Output of a DFT surrogate for materials that may not exist:

Task: estimate the ML-DFT (r2SCAN) result for monoclinic ScB3O8 [#8].
Answer: Poisson's ratio 0.30

Task: estimate the ML-DFT (r2SCAN) result for Cs3K2PuF9 [Cmmm].
Answer: Poisson's ratio 0.31

Task: estimate the ML-DFT (r2SCAN) result for tetragonal KNaGdW2O9 [#121].
Answer: Poisson's ratio 0.33

Q: What does ML-r2SCAN+rVV10 give for orthorhombic BaDyCuTe3 [#63]?
A: The Poisson's ratio is 0.29.

Task: estimate the ML-r2SCAN+rVV10 result for orthorhombic BaMgAl [#62].
Answer: Poisson's ratio 0.26

Task: estimate the ML-DFT (r2SCAN) result for tetragonal Ba4Sr3 [#139].
Answer: Poisson's ratio 0.26

Task: estimate the ML-DFT (r2SCAN) result for hexagonal Sc2Mn3Rh [#194].
Answer: Poisson's ratio 0.24

Q: What does ML-r2SCAN+U give for rhombohedral Pb3Fe(RbO4)4 [#166]?
A: The Poisson's ratio is 0.29.